Estimates from a network trained on simulations for materials that may not exist:

## Br2 F12 Mg7 [P$\bar{6}$]
ML-DFT-HSE06 results
estimated VBM–CBM gap: 6.47 eV

## Cs2AgVSe4 [Fddd]
ML-GW (G0W0 from HSE06) results
estimated VBM–CBM gap: 2.78 eV

## Ni2 O4 Si1 [Pmma]
ML-DFT-HSE06 results
estimated VBM–CBM gap: 4.58 eV

## Mg6BeHg2Se9 [Cc]
ML-DFT-HSE06 results
estimated VBM–CBM gap: 2.52 eV

## Al2 Co1 S1 Se2 V9 [P3m1]
ML-DFT-HSE06 results
estimated VBM–CBM gap: 0.00 eV

## Li3 Nb1 S8 Zn4 [P$\bar{4}$]
ML-G0W0 with spin-orbit coupling results
estimated VBM–CBM gap: 2.57 eV

## Ag1 Ga3 Ge4 La2 [P$\bar{4}$m2]
ML-DFT-HSE06 results
estimated VBM–CBM gap: 0.00 eV

## Ge1 La2 Zr2 [C2/c]
ML-DFT-HSE06 results
estimated VBM–CBM gap: 0.00 eV

## O6 Pb1 Ra3 Ru1 [R$\bar{3}$c]
ML-DFT-HSE06 results
estimated VBM–CBM gap: 1.77 eV

## Nb2Mo2O11 [C2/m]
ML-DFT-HSE06 results
estimated VBM–CBM gap: 2.97 eV

## K3 Pa1 S6 V2 [C2/m]
ML-DFT-HSE06 results
estimated VBM–CBM gap: 2.25 eV

## B4 Fe3 O12 U1 [R32]
ML-DFT-HSE06 results
estimated VBM–CBM gap: 1.97 eV

## As1 H4 K1 O5 [P$\bar{1}$]
ML-DFT-HSE06 results
estimated VBM–CBM gap: 6.12 eV

## B2 Bi2 F18 Mg1 Se1 [P$\bar{4}$2m]
ML-DD-r2SCANH with spin-orbit coupling results
estimated VBM–CBM gap: 8.16 eV

## Ga15 Ir1 Se8 Si8 [C2]
ML-DFT-HSE06 results
estimated VBM–CBM gap: 0.63 eV

## C$_{4}$H$_{7}$NO$_{6}$P$_{2}$S$_{2}$ [P$\bar{1}$]
ML-DFT-HSE06 results
estimated VBM–CBM gap: 4.01 eV

## F7 Fr1 H1 I1 [P1]
ML-DFT-HSE06 results
estimated VBM–CBM gap: 6.29 eV

## Ba1 Ir2 O4 [Pmmn]
ML-DFT-HSE06 results
estimated VBM–CBM gap: 2.74 eV

## K2SiCl6 [Fm-3m]
ML-DFT-HSE06 results
estimated VBM–CBM gap: 4.34 eV

## Ge2 K1 P1 [P$\bar{3}$1m]
ML-DFT-HSE06 results
estimated VBM–CBM gap: 0.87 eV

## Ag1 Al1 Se5 Zn3 [C222$_{1}$]
ML-DFT-HSE06 results
estimated VBM–CBM gap: 2.22 eV

## ordered Zr$_{2}$CoSb$_{1.75}$As$_{0.25}$Pt [I$\bar{4}$2m]
ML-DFT-HSE06 results
estimated VBM–CBM gap: 1.22 eV

## ZnFeSe4 [P21/c]
ML-DFT-HSE06 results
estimated VBM–CBM gap: 1.35 eV

## H1 Mg2 N2 Sc1 [P$\bar{1}$]
ML-DFT-HSE06 results
estimated VBM–CBM gap: 2.84 eV